Calculated results with some random noise added

Task: estimate the approximate HSE06 result for a single Nb atom replacing Hf in the first coordination shell of one N atom in place of a host O atom in monoclinic HfO2 [P21/c] (remark: the host may rearrange around N_O–Nb_Hf(+4)).
Answer: ε(+4/+3) − E_V 0.89 eV

Task: estimate the approximate HSE06 result for the nearest-neighbour pair of one Ge atom in place of a host Ga atom and a vacant Ga site in wurtzite GaN.
Answer: energy of the 0/-1 transition above the valence band top 1.41 eV

Q: What does approximate HSE06 give for the C vacancy beside B on the C site in 4H-SiC?
A: The ε(+1/0) above the valence band maximum is 1.92 eV.